Values estimated by a neural network for materials that may not exist:

Calculations on hexagonal scandium palladium boride (ScPd₃B₂) in No. 191 with ML-r2SCAN yield an intrinsic resistivity at 300 K of 43 μΩ-cm.
Calculations on monoclinic MgAg₃Bi₃Pd₂ intermetallic in No. 6 with ML-PBEsol with spin–orbit coupling yield an intrinsic resistivity at 300 K of 33 μΩ-cm.
Calculations on hexagonal manganese osmium germanide (MnOs₃Ge₈) in No. 194 with ML-PBEsol yield an intrinsic resistivity at 300 K of 107 μΩ-cm.
With ML-r2SCAN, we obtain for tetragonal Zr₂Pd₃Au intermetallic in No. 99 an intrinsic resistivity at 300 K of 11 μΩ-cm.
Calculations on hexagonal YbAuSn intermetallic in No. 189 with ML-PBEsol with spin–orbit coupling yield an intrinsic resistivity at 300 K of 35 μΩ-cm.
With ML-PBEsol, we obtain for Ba2NiRhIn6 in R-3m an intrinsic resistivity at 300 K of 61 μΩ-cm.
Calculations on tetragonal yttrium silver antimonide (YAgSb₂) in No. 129 with ML-r2SCAN yield an intrinsic resistivity at 300 K of 22 μΩ-cm.
With ML-r2SCAN, we obtain for orthorhombic thorium nitride (Th₅N₆) in No. 63 an intrinsic resistivity at 300 K of 70 μΩ-cm.
Calculations on rhombohedral As3 Sc4 Se1 in No. 166 with ML-PBEsol yield an intrinsic resistivity at 300 K of 17 μΩ-cm.
With ML-PBEsol, we obtain for tetragonal titanium arsenide (Ti₂As) in No. 129 an intrinsic resistivity at 300 K of 44 μΩ-cm.
With ML-r2SCAN, we obtain for orthorhombic strontium molybdenum oxide (Sr₂Mo₂O₅) in No. 63 an intrinsic resistivity at 300 K of 42 μΩ-cm.
With ML-r2SCAN, we obtain for Sc3Bi2Te in Immm an intrinsic resistivity at 300 K of 28 μΩ-cm.
Calculations on Zr3FeGe3Ru2 in C2/m with ML-r2SCAN yield an intrinsic resistivity at 300 K of 93 μΩ-cm.
Calculations on orthorhombic zinc cobalt germanide (ZnCoGe) in No. 62 with ML-r2SCAN yield an intrinsic resistivity at 300 K of 29 μΩ-cm.
Calculations on Co3Rh4Pt in P-6m2 with ML-r2SCAN yield an intrinsic resistivity at 300 K of 9 μΩ-cm.
With ML-r2SCAN, we obtain for trigonal B1 Be1 N1 Zr1 in No. 164 an intrinsic resistivity at 300 K of 32 μΩ-cm.